# Values estimated by a neural network for real and hypothetical materials (not calculations)

ML-r2SCAN+rVV10 with HSE06 band edges run on Fm-3m Cu(111) on F-43m BP(110), fit 2 (remark: this method failed a lab check) finished: n-type Schottky barrier height = 1.3 eV
ML-r2SCAN+rVV10 with HSE06 band edges run on YSi2(103) (I4_1/amd)/AlSb(110) (F-43m) interface (remark: this method failed a lab check) finished: n-type Schottky barrier height = 1.0 eV